Estimates, from a fitted model

# ML-estimated bandgap [eV]; ML-estimated energy of formation [eV/atom]; ML-estimated Debye temperature [kelvin]; ML-estimated melting temperature [kelvin]
Lu₀.₃Ho₀.₇VO₄ = 3.68 -3.2 410 2013
Rb₃Nd₂TmTe₆ = 2.19 -1.6 170 1519
RbAuI4 = 1.29 -0.63 98 605
Li4Pb6Au6Se2S15 = 1.20 -0.43 170 922
KBaNbSe4 = 2.16 -1.4 160 1228
BaPd₃O₄ = 0.41 -1.3 350 1674
AlFeS₂ (P3m1, trigonal) = 1.67 -1.0 350 1561
Ba1.6Ca0.4HfSnO6 = 4.60 -3.2 490 2409